| formula | symmetry | case | method | defect formation enthalpy ΔH_f [eV] |
|---|---|---|---|---|
| Sc6Ta2C7 | Fm-3m | neutral Sc vacancy, Sc-rich | ML-DFT-r2SCAN | 5.49 |
| YbMo3Se4 | P1 | neutral Se vacancy, Se-rich | ML-r2SCAN+rVV10 | 3.36 |
| K2Li4Ag3Sb3 | Pc | neutral Ag vacancy, Ag-rich | ML-r2SCAN+rVV10 | 0.48 |
| ZnBaPF | P4/nmm | neutral phosphorus vacancy, P-rich | ML-DFT-r2SCAN | 2.73 |